Rough figures, taken from calculations and perturbed at random

bixbyite In2O3, H at an interstitial site as a nearest neighbour of a single O interstitial | approximate HSE06 | +2/+1 transition level relative to the CBM (downward) 2.03 eV
InGaZnO4 (P2/m), complex of a single F atom replacing O and N at a site normally held by O at nearest-neighbour separation, an ordered alloy | approximate HSE06 (remark: F_O–N_O(+4) may not be converged) | depth of the +4/+3 level below the CBM 2.81 eV
α-quartz SiO2, B on Si's site next to Mg on Si's site | approximate HSE06 | depth of the -1/-2 level below the CBM 4.14 eV
alpha-Al2O3, complex of the La-on-Al substitution and Ge at a site normally held by Al at nearest-neighbour separation | approximate HSE06 (remark: some electrons of Ge_Al–La_Al(-3) may be the host's own) | -1/-3 level below the conduction band minimum 1.13 eV